Estimated by a model fitted to DFT

compound, method, remark, ideal work of separation [J m-2]
titanium diboride (0001) on ytterbium disilicide (10-11), surrogate r²SCAN+rVV10, -, 3.78
yttrium antimonide (100) on IrGe4(10-11), surrogate r²SCAN+rVV10, -, 1.45
indium monotelluride (100) on TaNi3(010), surrogate r²SCAN+rVV10, -, 2.75
silicon ditelluride (01-11) on titanium(0001), surrogate r²SCAN+rVV10, -, 3.19
iron platinum (100) on ruthenium dioxide (110), surrogate r²SCAN+rVV10, -, 2.76
Fm-3m SrCl2(111) on Pnma SrCaSn(001), surrogate r²SCAN+rVV10, -, 0.49
silver(111) bonded to C49-type titanium disilicide (010), surrogate r²SCAN+rVV10, "this method has passed no lab check, and failed one on pairs that react", 2.35
I41md NbP(001) on Pm-3n V3Ge(111), surrogate r²SCAN+rVV10, -, 4.81